A fitted model's guesses (not calculations):

amorphous Ta52B35Nb13 oxide; ML-r2SCAN+rVV10 (remark: a learned potential made the glass); formation energy -2.8 eV/atom
a-La32.4Lu6.1Zr4.8O35.8N21; ML-r2SCAN+rVV10 (remark: a learned potential made the glass); formation energy -2.8 eV/atom
a-Nb16.8Al7Ti6.7Zr1.3O68.3; ML-r2SCAN+rVV10 (remark: a learned potential made the glass); formation energy -3.0 eV/atom
a-Hf16.7Al9.6Si5.3Lu3.9O64.4; ML-r2SCAN+rVV10 (remark: a learned potential made the glass); formation energy -3.5 eV/atom
a-Sn24.8Si6.2Zn3.4O65.5; ML-r2SCAN+rVV10 (remark: a learned potential made the glass); formation energy -1.9 eV/atom
amorphous Al42Te42Se16; ML-r2SCAN+rVV10 (remark: a learned potential made the glass); formation energy -0.5 eV/atom
amorphous ZrNiP alloy (atomic ratio Zr:Ni:P = 61:29:10); ML-r²SCAN (remark: a learned potential made the glass); formation energy -0.5 eV/atom
a-Zr15.2La8.8Ta6.1Si3.7O66.2; ML-r2SCAN+rVV10 (remark: a learned potential made the glass); formation energy -3.5 eV/atom